Surrogate-model predictions for known or invented materials.

We ran ML-DD-RSH-CAM on a missing arsenic atom in chalcopyrite As2BeGe (remark: further charges may be stable) and found that its transition level ε(0/-) measured from the VBM is 0.7 eV. We ran ML-r2SCAN+rVV10 on BaS3Sn (C2/c, no. 15) and found that its incompressibility is 38 GPa. When AlPd3Sc4 (R-3m, no. 166) is calculated with ML-r²SCAN, the intraband plasma frequency is 4.4 eV. When LaN4PZn2 (I-42m, no. 121) is calculated with ML-r2SCAN and r2SCAN+rVV10, the clamped-ion dielectric permittivity ε(∞) is 6.1. When K4Sn23(211) surface (Pm-3n, no. 223) is calculated with ML-r²SCAN, the surface energy γ is 0.5 J/m^2. When Au3Sn (C2/m) is calculated with ML-r²SCAN, the ρ(300 K) is 16 μΩ cm. When LaCu(SO4)2 (P-3m1) is calculated with ML-r²SCAN, the isotopically pure average lattice thermal conductivity at 300 K (r2SCAN, BTE) is 1.1 W/mK. When SrGd2O4(001) (Pnma) on top of SiO2(01-11) (P3221) is calculated with ML-r2SCAN+rVV10 with HSE06 band edges (remark: 4f levels left out), the VBM of SrGd2O4 relative to SiO2 is 2.0 eV.